Estimates, from a fitted model

Table. ML-estimated formation enthalpy [eV/at.].
hexagonal NbSb₁.₈₆N₀.₁₄ (space group P6₃/mmc): -0.35
N1 Sn1: 0.06
La₁.₀₈Y₀.₉₂O₃: -3.8
Tl₀.₉₄Rb₀.₀₆Cl: -1.1
Ca9 Ga10 N16: -0.9
Ag3Ge: 0.03
Al1 N2 Na3: -0.61
monoclinic Al1 Na1 O8 W2 (space group C2/c): -2.5